Surrogate-model predictions for real and hypothetical materials.

compound, method, remark, n-type Schottky barrier height [eV]
Ta5Si3 contact to GaN(000-1), ML-r2SCAN with HSE06 band edges, this method failed a lab check, 0.51